a-Ge–As–Te (22 at.% Ge, 54 at.% As and 24 at.% Te) by ML-r2SCAN with HSE06's shift (remark: a learned potential made the glass; this method failed a lab check) => predicted optical band gap (Tauc) 0.63 eV
amorphous Hf58Au33Si9 oxynitride with 28% N by ML-r2SCAN with HSE06's shift (remark: a learned potential made the glass; this method failed a lab check) => predicted optical band gap (Tauc) 3.23 eV
amorphous Zr71Si24Hf5 oxide by ML-r2SCAN with HSE06's shift (remark: a learned potential made the glass; this method failed a lab check) => predicted optical band gap (Tauc) 5.29 eV
amorphous B80P11Na9 oxide by ML-r2SCAN with HSE06's shift (remark: a learned potential made the glass; this method failed a lab check) => predicted optical band gap (Tauc) 7.66 eV
amorphous yttrium lead oxide (Pb/(Y+Pb) = 0.39) by ML-r2SCAN with HSE06's shift (remark: a learned potential made the glass; this method failed a lab check) => predicted optical band gap (Tauc) 2.95 eV
amorphous titanium silicon oxide (Ti0.56Si0.44O2) by ML-r2SCAN with HSE06's shift (remark: a learned potential made the glass; this method failed a lab check) => predicted optical band gap (Tauc) 4.42 eV
amorphous Zr94Ta6 oxide by ML-r2SCAN with HSE06's shift (remark: a learned potential made the glass; this method failed a lab check) => predicted optical band gap (Tauc) 4.98 eV
amorphous Si53B26Hf21 oxide by ML-r2SCAN with HSE06's shift (remark: a learned potential made the glass; this method failed a lab check) => predicted optical band gap (Tauc) 6.41 eV